Crystal & Space group & Method & Refractive index at 589 nm \\
\hline
Cs$_2$NpVF$_{10}$ & No. 71 & ML-r²SCAN+U shifted to the HSE06 gap & 1.52 \\